formula & space group & case & theory & remark & result \\
\hline
orthorhombic ZnMg2Se2S & Cmc21 & H(S), in the growth environment that most promotes this defect & ML-r²SCAN with HSE06 band edges & further charges may be stable & midgap formation energy 1.68 eV \\
trigonal Ti4Li2C5 & P-3m1 & (10-13) facet & ML-r2SCAN & - & WF 3.71 eV \\
a-SiO2/a-HfO2 (oxide layer: 75% Y + 25% Nd) & - & - & ML-r2SCAN & a learned potential made the glass; this method failed a lab check; the HfO2 is largely crystalline & threshold voltage shift -0.447 V \\
TaB2 on AlGaAs2(110) & - & - & ML-r2SCAN & - & specific interface energy γi 1.32 J m-2 \\